Output of a DFT surrogate for possibly hypothetical materials (not first-principles results).

formula  symmetry  case  theory  remark  result
2L-VSe2Co2  -  -  ML-r2SCAN+rVV10  this method failed a lab check  work of separation 0.377 J/m²
K2TiOS2  P21/c  -  ML-hybrid DFT (HSE06)  -  electronic permittivity 3.49
a-SiTaO<sub>x</sub> (Si:Ta = 91:9)  -  -  ML-r2SCAN with HSE06's shift  a learned potential made the glass; this method failed a lab check  predicted Tauc gap 6.06 eV
Sc(0001) on Pt2Si(100)  -  -  ML-r2SCAN+rVV10  this method failed a lab check  work of separation 4.35 J/m²
a-S57Sb17Si13Te13  -  -  ML-r2SCAN+D3  a learned potential made the glass  predicted gap without tail states 1.72 eV
amorphous Si45Sb30S25  -  -  ML-r2SCAN+rVV10  a learned potential made the glass  density 3.68 g/cm³
rhombohedral SrLaSbTe  R3m, rhombohedral  C atom occupying a Sb lattice site  ML-hybrid DFT (HSE06)  further charges may be stable  transition level above valence band (0/-1) 0.18 eV
Sc2Cu5Ga3  Cmc21  (021) surface  ML-DFT (r2SCAN)  -  surface energy 1.52 J/m2
tetragonal BaSe3  P-421m, tetragonal  -  ML-DFT (r2SCAN)  -  hole mass 1.76 m_e
monoclinic Na2Ti3O7  P21/m, monoclinic  -  ML-DFT (r2SCAN)  -  hole mass 7.7 m_e
a-Ta0.42Al0.32Mg0.26O1.79  -  -  an ML model of a learned potential  -  density 5.49 g/cm³
tetragonal W4Cr3  I4/mmm, tetragonal  -  ML-DFT (r2SCAN)  -  plasma frequency 4.85 eV
amorphous B83Fe17 oxide  -  -  ML-r2SCAN+rVV10  a learned potential made the glass  density 2.34 g/cm³
trigonal Fe2Zn2Sn  P-31m, trigonal  -  ML-DFT (r2SCAN)  -  energy of formation 0.09 eV/atom
monoclinic Ni3(SH)2F4  P21/c, monoclinic  T = 300 K  ML-DFT (r2SCAN)  -  isotopically pure lattice thermal conductivity 3.6 W/(m K)
Hf3Ge2 on AlAs(110)  -  -  ML-r2SCAN with HSE06 band edges  this method failed a lab check  electron barrier 0.72 eV